{"compound": "B1 Ir4 Mg8", "space_group": "Fd-3m", "method": "ML-r²SCAN", "predicted band gap [eV]": 0.00}
{"compound": "Li1 Mg2 S4 Y1", "space_group": "P2/m", "method": "ML-r2SCAN+rVV10", "predicted band gap [eV]": 2.36}